These calculated values have been blurred a little, so none is exact

## monoclinic HfO2, S at an O site next to a Li_i interstitial
approximate HSE06 results
remark: a level of S_O–Li_i may be missing
complex binding energy for total charge +3: -0.34 eV